Estimates, from a fitted model

Columns: ML-estimated volume per atom [Å³/atom]; ML-estimated fusion temperature [kelvin]; ML-estimated bulk modulus [GPa]; ML-estimated total thermal conductivity [W/(m K)]
La2Bi: 33.5 1898 51 4.4
Na3Cu3P2: 18.60 1030 38.6 2.1
Yb2Mo3H2Se2O17: 13.13 1162 61 2.0
Tb2TmSn3Ag3: 23.2 1558 75 3.9
NH6SiC3OCl5: 16.21 332 8.1 1.2
Hf3Zn4Li2Si8O27: 12.01 1766 130 2.8
Ca2I2O6S: 18.24 1131 43.8 1.5
Lu3Pd3Pt: 19.29 1682 125 19
HS8BC4: 18.96 492 11.5 2.1
TcC2NO3F2: 14.70 585 13.4 2.8
Cs3HS2O8: 18.12 817 22.3 0.9
SrCeCuO3: 16.04 1819 89 2.0
MnCu2O6: 12.76 774 36.0 4.5
NaS2C2NF6O4: 14.10 333 11.2 1.1
KCoNi2F7: 12.50 1284 75 3.0
C2H7O5ClSe (P21/c): 10.42 379 16.6 1.2
PrAl2Ge2: 21.8 1343 75 28
Mn3Pr2Bi4S12: 22.9 1305 53 0.77
Sb2H19C7NCl3: 11.78 380 9.9 1.4
B2C16H8I2O2: 13.22 625 10.3 2.6
TaNiAl: 14.46 1748 193 10
KTlZnSF12: 14.59 534 21.1 0.9
Na2FeH8S2O12: 10.02 641 36.1 1.4
Cd2GeP4 (Pnma): 21.8 1006 62 2.4